Within ML-r2SCAN meta-GGA, Ba3Cu2Ga3 (C2/m, no. 12) is found to have a plasma frequency of 3.0 eV.

Within ML-r2SCAN+rVV10, Na3PaNp2Se6 (P2/c, no. 13) is found to have a plasma frequency of 0.8 eV.

Hf3C2Se (P6_3/mmc, no. 194) was studied in ML-r2SCAN meta-GGA, where its plasma frequency equals 3.1 eV.

Within ML-r2SCAN meta-GGA, CaLaNi4 (F-43m) is found to have a plasma frequency of 3.3 eV.